Estimated by a model fitted to DFT

crystal	method	remark	result
rhombohedral LiPb (10-11) on top of rhombohedral GeSb$_2$Te$_4$ (0001)	estimated r²SCAN+rVV10	this method failed a lab check: work of separation	work of separation (WoS) 0.86 J/m2
hexagonal Pt$_2$Ge (10-11) on top of tetragonal Zr$_2$Si (001)	estimated r²SCAN+rVV10	-	work of separation (WoS) 4.66 J/m2
monoclinic Pt$_5$Se$_4$ (001) on top of orthorhombic Ca$_3$AsN (100)	estimated r²SCAN+rVV10	this method failed a lab check: work of separation	work of separation (WoS) 1.53 J/m2
Im-3m Li(100) on Fd-3m Ge(100)	estimated r²SCAN+rVV10	this method failed a lab check: work of separation	work of separation (WoS) 2.09 J/m2
hexagonal Be (0001) on top of hexagonal TaB$_2$ (10-11)	estimated r²SCAN+rVV10	-	work of separation (WoS) 2.7 J/m2
trigonal TiSe$_2$ (0001) on top of tetragonal TaBO$_4$ (100)	estimated r²SCAN+rVV10	this method failed a lab check: work of separation	work of separation (WoS) 0.31 J/m2
orthorhombic V$_2$B$_3$ (010) on top of monoclinic MoTe$_2$ (001)	estimated r²SCAN+rVV10	-	work of separation (WoS) 2.03 J/m2
cubic ThN (111) on top of rhombohedral Bi$_4$Se$_3$ (0001)	estimated r²SCAN+rVV10	-	work of separation (WoS) 2.82 J/m2
Fm-3m TaN(100) on F-43m AgI(100)	estimated r²SCAN+rVV10	this method failed a lab check: work of separation	work of separation (WoS) 0.64 J/m2
orthorhombic Sr$_2$Sn (001) on top of rhombohedral MnTiO$_3$ (01-12)	estimated r²SCAN+rVV10	-	work of separation (WoS) 1.18 J/m2
P6/mmm YCu5(0001) on F-43m TiPtSn(110)	estimated r²SCAN+rVV10	this method failed a lab check: work of separation	work of separation (WoS) 3.12 J/m2
film of In (101) on TaN-ended Ta$_2$N (10−11) (ε-Fe2N structure)	estimated r²SCAN+rVV10	this method has passed no lab check, and failed one on pairs that react	interfacial cleavage energy 1.86 J/m2
hexagonal Ru (0001) on top of tetragonal Zr$_2$Ni (110)	estimated r²SCAN+rVV10	-	work of separation (WoS) 5.08 J/m2
cubic ZrMo$_2$ (100) on top of hexagonal Hf (0001)	estimated r²SCAN+rVV10	-	work of separation (WoS) 4.19 J/m2
Pm-3m PdCu3(100) on P-421c Pd4S(001)	estimated r²SCAN+rVV10	-	work of separation (WoS) 3.75 J/m2
tetragonal Ti$_4$O$_5$ (001) on top of cubic Nb (100)	estimated r²SCAN+rVV10	-	work of separation (WoS) 3.03 J/m2